Machine-learning estimates, not calculations

ML-estimated hybrid DFT (HSE06) gives the (H<sub>i</sub> + Be<sub>i</sub>) complex in cubic indium phosphide (space group F-43m) (remark: shallow levels aren't counted) a transition level (3+/+) above E<sub>v</sub> of 0.16 eV.
estimated hybrid DFT (HSE06) predicts that the (Cl<sub>F</sub> + C<sub>Ca</sub>) complex in fluorite calcium fluoride (remark: shallow levels aren't counted) has a transition level (0/2-) above E<sub>v</sub> of 6.7 eV.
ML-hybrid DFT (HSE06) gives the (Li<sub>Sc</sub> + Ag<sub>Sc</sub>) complex in cubic scandium oxide (remark: shallow levels aren't counted) a triple acceptor level (2-/3-) above E<sub>v</sub> of 2.16 eV.
ML-predicted hybrid DFT (HSE06) predicts that the (Li<sub>i</sub> + C<sub>Si</sub>) complex in low quartz (silica) (remark: shallow levels aren't counted) has a donor level (+/0) above E<sub>v</sub> of 5.77 eV.
surrogate hybrid DFT (HSE06) gives the (Cu<sub>i</sub> + Ti<sub>Hf</sub>) complex in m-hafnium oxide (remark: shallow levels aren't counted) a double acceptor level (-/2-) above E<sub>v</sub> of 5.28 eV.
estimated hybrid DFT (HSE06) predicts that the (Ni<sub>i</sub> + B<sub>i</sub>) complex in c-boron nitride (remark: shallow levels aren't counted) has a donor level (+/0) above E<sub>v</sub> of 4.03 eV.
surrogate hybrid DFT (HSE06) predicts that the (Li<sub>i</sub> + Sn<sub>Ga</sub>) complex in hexagonal gallium nitride (remark: shallow levels aren't counted) has a transition level (2+/0) above E<sub>v</sub> of 3.04 eV.
surrogate hybrid DFT (HSE06) predicts that C on S's site next to Cd on Zn's site in zinc-blende ZnS (space group F-43m) (remark: shallow levels aren't counted) has an acceptor level (0/-) above E<sub>v</sub> of 1.17 eV.
ML-estimated hybrid DFT (HSE06) predicts that F on O's site next to O on Ga's site in β-Ga2O3 (space group C2/m) (remark: shallow levels aren't counted) has an acceptor level (0/-) above E<sub>v</sub> of 3.4 eV.
ML-predicted hybrid DFT (HSE06) predicts that Nb on Y's site next to Zr on Y's site in cubic Y2O3 (space group Ia-3) (remark: shallow levels aren't counted) has a double donor level (2+/+) above E<sub>v</sub> of 3.88 eV.
surrogate hybrid DFT (HSE06) gives the (Na<sub>Si</sub> + Hf<sub>Si</sub>) complex in β-silicon nitride (remark: shallow levels aren't counted) a donor level (+/0) above E<sub>v</sub> of 0.44 eV.
estimated hybrid DFT (HSE06) predicts that the (P<sub>In</sub> + Li<sub>In</sub>) complex in bixbyite indium oxide (remark: shallow levels aren't counted) has a donor level (+/0) above E<sub>v</sub> of 0.82 eV.